| Crystal | Method | Remark | Result |
|---|---|---|---|
| amorphous Si45As33Sb4Se18 | ML-r²SCAN+rVV10 | a learned potential made the glass | formation energy -0.02 eV/atom |
| cubic TiPtSn(110)/tetragonal BaTiO3(100) heterointerface, fit 3 | ML-r²SCAN+rVV10 with HSE06 band edges | - | valence offset (film less substrate) 2.94 eV |